Machine-learning estimates, not calculations

ZnTe(111)A/BaTe2(100) interface / ML-estimated r2SCAN+rVV10 / work of separation 0.55 J/m²
ZrB12(100)/TlAlF4(001) interface / ML-estimated r2SCAN+rVV10 (remark: this method failed a lab check: work of separation) / work of separation 0.53 J/m²
Pt3Sn(111) deposited on RuO2(100) / ML-estimated r2SCAN+rVV10 (remark: this method has passed no lab check, and failed one on pairs that react) / work of separation 1.46 J/m²
Ir(111) deposited on LiTaO3(11−20) / ML-estimated r2SCAN+rVV10 (remark: this method failed a lab check: a work of adhesion's change between two substrates) / work of separation 1.37 J/m²
AlInN2(010) [wurtzite (10-10)]/Cs2O(0001) interface / ML-estimated r2SCAN+rVV10 / work of separation 0.5 J/m²
SrSnO3(001)/VFeSb(110) interface / ML-estimated r2SCAN+rVV10 / work of separation 2.62 J/m²
HfB12(100)/BaSe(100) interface / ML-estimated r2SCAN+rVV10 (remark: this method failed a lab check: work of separation) / work of separation 0.9 J/m²
Ccce AuSn4(010) on P4/mbm V3B2(100) / ML-estimated r2SCAN+rVV10 / work of separation 2.96 J/m²
TaN(10-10) [P-62m]/ScSb(100) interface / ML-estimated r2SCAN+rVV10 / work of separation 2.43 J/m²
FeNi3(100)/HfMo2(100) interface / ML-estimated r2SCAN+rVV10 / work of separation 4.85 J/m²
LiPd(10-11)/PdTe(0001) interface / ML-estimated r2SCAN+rVV10 / work of separation 2.29 J/m²
Pt3Sn(111) deposited on ZnO(11−20) / ML-estimated r2SCAN+rVV10 (remark: this method failed a lab check: a work of adhesion's change between two substrates) / work of separation 1.5 J/m²
BaAu2P4(001)/KF(100) interface / ML-estimated r2SCAN+rVV10 / work of separation 0.23 J/m²
Ca(001) deposited on B-terminated TiB2(0001) / ML-estimated r2SCAN+rVV10 (remark: this method has passed no lab check, and failed one on pairs that react) / work of separation 3.4 J/m²
Ag(111) deposited on WSi2(110) / ML-estimated r2SCAN+rVV10 (remark: this method has passed no lab check, and failed one on pairs that react) / work of separation 2.28 J/m²
Rh(111)/Ti2GaC(0001) interface / ML-estimated r2SCAN+rVV10 / work of separation 6.06 J/m²